# Approximate values from a learned model for materials that may not exist (not simulated directly)

With ML-r²SCAN+rVV10, we obtain for SbGaSe2 (#166) a shear modulus of 25 GPa. Calculations on NdY5Al2 (#71) with ML-DFT-r2SCAN yield a shear modulus of 30 GPa.